Estimates from a network trained on simulations (not simulated directly).

With ML-r²SCAN+rVV10, we obtain for the V_Ag^{×} defect in AgPdSe2 [R-3m] (under silver-rich conditions) an E_form of 0.49 eV. With ML-r²SCAN, we obtain for a neutral O vacancy in Na3V(SO4)3 [P-1] (O-rich) an E_form of 2.77 eV. With ML-r²SCAN, we obtain for the V_O^{×} defect in C22H34O4 [P-1] (under oxygen-rich conditions) an E_form of 2.92 eV. Calculations on the V_O^{×} defect in Zr3SnO2(AsO4)4 [Cm] (under oxygen-rich conditions) with ML-r²SCAN yield an E_form of 1.96 eV. With ML-r²SCAN, we obtain for the V_Ba^{×} defect in BaCu2Sb2 [P4/nmm] (under barium-rich conditions) an E_form of 4.03 eV. Calculations on the V_Mn^{×} defect in MoMn3C [Pm-3m] (under manganese-rich conditions) with ML-r²SCAN yield an E_form of 1.56 eV. With ML-r²SCAN, we obtain for the V_O^{×} defect in Lu4As2O9 [P1] (under oxygen-rich conditions) an E_form of 4.17 eV. With ML-r²SCAN, we obtain for the V_O^{×} defect in CaTe2O5 [P4_2/nbc] (under oxygen-rich conditions) an E_form of 2.56 eV.